1. SrLi3SbAs3F25 (#167): ML-r2SCAN vm 2.1 km s⁻¹